{"formula": "copper (001) deposited on yttrium disilicate (111) (thortveitite type)", "xc": "ML-r2SCAN+rVV10 with HSE06 band edges", "electron barrier [eV]": 2.4}
{"formula": "amorphous Ta72Fe23La5 oxide", "xc": "ML-r2SCAN+rVV10", "remark": "a learned potential made the glass", "formation energy [eV/atom]": -2.9}
{"formula": "R-3m Ba3As2O8 (0001) on top of Fm-3m lanthanum bismuthide (100)", "xc": "ML-r2SCAN+rVV10", "remark": "this method failed a lab check", "work of separation [J/m²]": 0.4}
{"formula": "glassy Si-Al-B-O (cation ratio Si:Al:B = 67:23:10)", "xc": "ML-r2SCAN+rVV10", "remark": "a learned potential made the glass", "density [g/cm³]": 2.3}
{"formula": "film of ScZn12 on gallium arsenide (001)", "xc": "ML-r2SCAN with HSE06 band edges", "remark": "this method failed a lab check", "electron barrier [eV]": 0.4}
{"formula": "ZrPbCa2O6", "sg": "R3", "xc": "ML-DFT (r2SCAN)", "hole mass [m_e]": 4}
{"formula": "Si0.8In0.2O1.9/gallium phosphide heterojunction", "xc": "ML-r2SCAN with hybrid band edges", "remark": "a learned potential made the glass; this method failed a lab check", "electron barrier [eV]": 1.3}
{"formula": "NbYS4", "sg": "I4mm", "xc": "ML-hybrid DFT (HSE06)", "electronic permittivity": 8}
{"formula": "Cu2PS3", "sg": "Fdd2", "xc": "ML-DFT (r2SCAN)", "estimated band gap [eV]": 1.0}
{"formula": "Fm-3m LuS(100) on Fm-3m PbSe(100)", "xc": "ML-r2SCAN+rVV10", "remark": "this method failed a lab check", "work of separation [J/m²]": 1.0}
{"formula": "B14H14Cr4O4", "sg": "P-1", "xc": "ML-r2SCAN+rVV10", "shear modulus [GPa]": 10}
{"formula": "largely disordered Hf3Cr on alumina, with 7 O/nm² at the interface", "xc": "ML-DFT (r2SCAN)", "remark": "a learned potential made the glass; this method failed a lab check", "effective work function [eV]": 3.4}
{"formula": "Ba4Ge11TaO16", "sg": "P1", "xc": "ML-DFT (r2SCAN)", "estimated band gap [eV]": 0.5}
{"formula": "AsC4O4", "sg": "P6_3", "xc": "ML-DFT (r2SCAN)", "remark": "without LO-TO splitting", "top optical phonon [cm-1]": 1951}
{"formula": "CsLi2AcSb2", "sg": "P-3m1", "xc": "ML-r2SCAN+rVV10", "mean electron mass [m_e]": 0.6}
{"formula": "monolayer SnSe on Y(0001)", "xc": "ML-r2SCAN+rVV10 with HSE06 band edges", "remark": "this method failed a lab check", "electron barrier [eV]": 0.7}
{"formula": "KCoSbO4", "sg": "C2/c", "xc": "ML-hybrid DFT (HSE06)", "estimated band gap [eV]": 2.7}
{"formula": "amorphous Bi40Hf25Si18Y17 oxide", "xc": "ML-r2SCAN with HSE06's shift", "remark": "a learned potential made the glass; this method failed a lab check", "estimated Tauc gap [eV]": 3.8}
{"formula": "Ag36CuSb14Te27Cl", "sg": "R-3", "xc": "ML-r2SCAN+rVV10", "energy of formation [eV/atom]": -0.1}
{"formula": "crystalline AuW on hafnium oxide, with 4.5 O/nm² at the interface", "xc": "ML-DFT (r2SCAN)", "remark": "a learned potential made the glass; this method failed a lab check", "effective work function [eV]": 5.0}
{"formula": "Mo6HfS8", "sg": "P-1", "case": "(10-1)-oriented surface", "xc": "an ML model of the study of adsorption in HSE06 (starting from r2SCAN+rVV10's structures)", "adsorption energy of H by HSE06 [eV]": 0.1}
{"formula": "Hf3La2O9", "sg": "C2/m", "xc": "ML-DFT (r2SCAN)", "hole mass [m_e]": 2.6}
{"formula": "KSbO3/Ca0.5Pb0.5SnO3 on SrTiO3(001)", "xc": "an ML model of a dielectric-dependent hybrid + SOC", "remark": "this method failed a lab check", "hole barrier from the first layer into the second [eV]": -1.3}
{"formula": "film of ScNi2Ga on SiGe (110)", "xc": "ML-DFT (r2SCAN)", "interface energy [J/m²]": 0.1}